Estimates for ideal, clean interfaces

We ran ML-r²SCAN+rVV10 on Ti$_{2}$GaC (10$\bar{1}$0) on a TiIr$_{3}$ (110) substrate and found that its ideal work of separation (W$_{sep}$) is 3.38 J/m2.